Approximate values from a learned model (not calculations):

At the ML-r²SCAN level, a neutral tantalum vacancy in Ta6Ge2MoW4 (P-6m2) (Ta-rich) shows a defect formation enthalpy ΔHf of 2.36 eV.

According to ML-r²SCAN, a neutral yttrium vacancy in Y13C66 (P-1) (Y-rich) has a defect formation enthalpy ΔHf of 2.30 eV.

According to ML-HSE, a neutral oxygen vacancy in Cs5BiO (Immm) (O-rich) has a defect formation enthalpy ΔHf of 4.11 eV.

At the ML-r2SCAN+rVV10 level, a neutral Te vacancy in IrPTe (P213) (Te-rich) shows a defect formation enthalpy ΔHf of 4.35 eV.

According to ML-r²SCAN, a neutral zinc vacancy in SrZn2As2 (Pnma) (Zn-rich) has a defect formation enthalpy ΔHf of 1.02 eV.

According to ML-r2SCAN+rVV10, a neutral oxygen vacancy in SrBi2O4 (C2/m) (O-rich) has a defect formation enthalpy ΔHf of 3.58 eV.

According to ML-r²SCAN, a neutral magnesium vacancy in Mg8Bi6Zn (R-3) (Mg-rich) has a defect formation enthalpy ΔHf of 1.38 eV.

At the ML-r²SCAN level, a neutral barium vacancy in Ba2In5Al3 (P-4m2) (Ba-rich) shows a defect formation enthalpy ΔHf of 2.88 eV.

According to ML-r2SCAN+rVV10, a neutral Te vacancy in AgZnGaTe3 (Cm) (Te-rich) has a defect formation enthalpy ΔHf of 1.98 eV.

According to ML-r²SCAN, a neutral antimony vacancy in TiCuNiSb2Pt (P4mm) (Sb-rich) has a defect formation enthalpy ΔHf of 2.25 eV.

At the ML-r²SCAN level, a neutral iron vacancy in ThFe2Al9 (P6/mmm) (Fe-rich) shows a defect formation enthalpy ΔHf of 2.01 eV.

According to ML-r²SCAN, a neutral titanium vacancy in Ti2Pd3 (Cmcm) (Ti-rich) has a defect formation enthalpy ΔHf of 2.27 eV.

According to ML-r²SCAN, a neutral yttrium vacancy in NaYS4 (P4/nbm) (Y-rich) has a defect formation enthalpy ΔHf of 7.89 eV.

According to ML-r2SCAN+rVV10, a neutral tellurium vacancy in Sr3Cd2As2Te2 (Pnnm) (Te-rich) has a defect formation enthalpy ΔHf of 3.92 eV.

According to ML-r2SCAN+U, a neutral actinium vacancy in Ac2Ti2O7 (Fd-3m) (Ac-rich) has a defect formation enthalpy ΔHf of 12.13 eV.

At the ML-r²SCAN level, a neutral gallium vacancy in Y7MnZn4Ga16Pt12 (P6_3mc) (Ga-rich) shows a defect formation enthalpy ΔHf of 1.27 eV.

At the ML-r²SCAN level, a neutral O vacancy in Sc7ZrW12O48 (P1) (O-rich) shows a defect formation enthalpy ΔHf of 4.93 eV.

According to ML-r2SCAN+U, a neutral lithium vacancy in LiLa2HO3 (Immm) (Li-rich) has a defect formation enthalpy ΔHf of 3.06 eV.

According to ML-r²SCAN, a neutral tin vacancy in Ca2Mg3Pt2Sn (Cm) (Sn-rich) has a defect formation enthalpy ΔHf of 2.21 eV.

According to ML-r²SCAN, a neutral antimony vacancy in TiNiSb (Pnma) (Sb-rich) has a defect formation enthalpy ΔHf of 2.77 eV.

At the ML-r²SCAN level, a neutral Cu vacancy in Na2CuGe (P63/mmc) (Cu-rich) shows a defect formation enthalpy ΔHf of 0.62 eV.

According to ML-r2SCAN+rVV10, a neutral S vacancy in CdIn2S4 (I-4) (S-rich) has a defect formation enthalpy ΔHf of 2.32 eV.

At the ML-r²SCAN level, a neutral gallium vacancy in Ga2Si2O7 (Fd-3m) (Ga-rich) shows a defect formation enthalpy ΔHf of 8.34 eV.

At the ML-r²SCAN level, a neutral nitrogen vacancy in Ti3N2 (C2/m) (N-rich) shows a defect formation enthalpy ΔHf of 4.04 eV.

At the ML-r2SCAN+rVV10 level, a neutral zirconium vacancy in LiTl3Zr2S6 (Pm) (Zr-rich) shows a defect formation enthalpy ΔHf of 7.41 eV.

According to ML-r2SCAN+rVV10, a neutral sulfur vacancy in MgCd2ZnS4 (I-42m) (S-rich) has a defect formation enthalpy ΔHf of 3.33 eV.

According to ML-r2SCAN+rVV10, a neutral Se vacancy in Ca5Bi2Se2 (C2/m) (Se-rich) has a defect formation enthalpy ΔHf of 4.81 eV.

According to ML-r²SCAN, a neutral strontium vacancy in Sr2O2Zn (Immm) (Sr-rich) has a defect formation enthalpy ΔHf of 2.49 eV.

At the ML-r²SCAN level, a neutral oxygen vacancy in Sm3GaO6 (Cmc2_1) (O-rich) shows a defect formation enthalpy ΔHf of 5.03 eV.

According to ML-r²SCAN, a neutral arsenic vacancy in Li8As2Te (R-3m) (As-rich) has a defect formation enthalpy ΔHf of 4.17 eV.

According to ML-r²SCAN, a neutral calcium vacancy in Ca4RhGa (C2/c) (Ca-rich) has a defect formation enthalpy ΔHf of 1.42 eV.

According to ML-r²SCAN, a neutral Ca vacancy in CaLaCu2 (P21/m) (Ca-rich) has a defect formation enthalpy ΔHf of 1.78 eV.